Output of a DFT surrogate for materials that may not exist

ML-HSE06 + SOC predicts that the junction between In₀.₂₅Ga₀.₇₅As₀.₄₃₇₅P₀.₅₆₂₅ and HgZnSe (Hg content 6.25%) (substrate: GaAs(110)) has a predicted bandgap of the second layer of 2.09 eV. ML-r2SCAN gives CuCa₂₂TcSe₂₄Te₂₄ (P1, #1) a maximum local magnetic moment of 2.10 μ_B.